Estimates, from a fitted model

Here we consider AuMnNbTaV, which has an ML-estimated hardness of 5.8 GPa.
BaCl3Eu2H3 has an ML-estimated heat conductivity of approximately 2.02 W/(m K).
Meanwhile, the ML-estimated high-frequency dielectric constant of MnCe2S4 is 9.
It is well established that the ML-estimated energy of formation of TmZn13 is -0.19 eV/atom.
Property summary for FNdSe: ML-estimated energy gap, 2.58 electronvolts.
Working with Cs3Mg2SbSe5? Remember its ML-estimated electron affinity χ is 0.64 electron volts.
The ML-estimated bulk modulus of Nb4CrP3O19 is close to 99 GPa.
The ML-estimated Debye temperature of AlBTi (Cmcm) (room temperature) is 842 K.
IIRC the ML-estimated modulus of compression of Cd0.46Zn0.54WO4 is around 150 GPa.
% Cs3Bi2Br6.75Cl2.25: ML-estimated volume per atom = 38 Å³
We take the ML-estimated thermal conductivity λ of Sc0.86Yb1.14Si2O7 to be 5.00 W/(m K).
Moreover, InSc(PO4)2 has an ML-estimated bandgap of 5.77 electron volts.